In0.0625Al0.0625Ga0.875As/Al0.9375Ga0.0625As0.5Sb0.5 on GaAs(001) / ML-HSE06 with spin–orbit coupling (remark: this method failed a lab check) / hole barrier from the first layer into the second -0.25 eV
interface of Si0.75Ge0.25 with Si, strained to Si0.15625Ge0.84375 (001) / ML-HSE06 with spin–orbit coupling (remark: this method failed a lab check) / hole barrier from the first layer into the second 0.11 eV
AlSb/MgSe0.3125Te0.6875 on CdTe(110) / ML-HSE06 with spin–orbit coupling (remark: this method failed a lab check) / hole barrier from the first layer into the second 1.39 eV
interface of InP with Hg0.25Cd0.75S0.4375Se0.5625, strained to AlAs0.9375P0.0625 (001) / ML-HSE06 with spin–orbit coupling (remark: this method failed a lab check) / hole barrier from the first layer into the second 0.31 eV